Crystal; Space group; System; Functional; Result
VP/AlN(000-1) metal-semiconductor junction; -; -; ML-r2SCAN; interfacial energy 2.27 J/m^2
Ni4B3/AlSb(110) metal-semiconductor junction; -; -; ML-r2SCAN; interfacial energy 0.83 J/m^2
TiCu3; I4/mmm; (101) surface; ML-r2SCAN; workfunction 4.45 eV
orthorhombic CaCl2(010)/rhombohedral B6As(10-11) junction; -; -; ML-r2SCAN+rVV10 with HSE06 band edges; ΔE_v (CaCl2 relative to B6As) -2.28 eV